Within ML-HSE06 on a learned potential's paths, O migration by the vacancy mechanism in Fe3AlO6 (Ia-3) (charge: -2, path: the easiest) is found to have a barrier height for migration of 0.97 eV.

Within ML-r2SCAN on a learned potential's paths, Hg migration by the vacancy mechanism in Hg13Cd2 (R-3m) (path: the easiest) is found to have a barrier height for migration of 0.16 eV.